PbCs₆F₈ (#148) was studied in ML-DFT-r2SCAN (remark: without LO-TO splitting), where its maximum zone-center phonon frequency (no LO-TO splitting) equals 292 cm-1.
Within ML-DFT-r2SCAN, Ca₂Cu(PO₄)₂ (#12) (remark: without LO-TO splitting) is found to have a maximum zone-center phonon frequency (no LO-TO splitting) of 1144 cm-1.
Within ML-r2SCAN+rVV10, MgAl₂S₄ (#74) (remark: without LO-TO splitting) is found to have a maximum zone-center phonon frequency (no LO-TO splitting) of 506 cm-1.
ZnSnTeO₆ (#150) was studied in ML-DFT-r2SCAN (remark: without LO-TO splitting), where its maximum zone-center phonon frequency (no LO-TO splitting) equals 763 cm-1.
Gd2O2(SeO4) (C2/c) was studied in ML-DFT-r2SCAN (remark: without LO-TO splitting), where its maximum zone-center phonon frequency (no LO-TO splitting) equals 886 cm-1.
Within ML-DFT-r2SCAN, Fr₂RbEuF₆ (#225) (remark: without LO-TO splitting) is found to have a maximum zone-center phonon frequency (no LO-TO splitting) of 441 cm-1.
Within ML-r2SCAN+rVV10, Sr2BeSb2 (I-42d) (remark: without LO-TO splitting) is found to have a maximum zone-center phonon frequency (no LO-TO splitting) of 439 cm-1.
Within ML-r2SCAN+rVV10, RbK3Cu12Se8 (R-3m) (remark: without LO-TO splitting) is found to have a maximum zone-center phonon frequency (no LO-TO splitting) of 335 cm-1.
SiN₂O₇ (#7) was studied in ML-r2SCAN+rVV10 (remark: without LO-TO splitting), where its maximum zone-center phonon frequency (no LO-TO splitting) equals 1615 cm-1.
BaMo(BO3)2 (R-3) was studied in ML-r2SCAN+U (remark: without LO-TO splitting), where its maximum zone-center phonon frequency (no LO-TO splitting) equals 1240 cm-1.
wakefieldite-(Nd) (NdVO₄) was studied in ML-DFT-r2SCAN (remark: without LO-TO splitting), where its maximum zone-center phonon frequency (no LO-TO splitting) equals 900 cm-1.
Within ML-DFT-r2SCAN, Co₂ScNb (#225) (remark: without LO-TO splitting) is found to have a maximum zone-center phonon frequency (no LO-TO splitting) of 256 cm-1.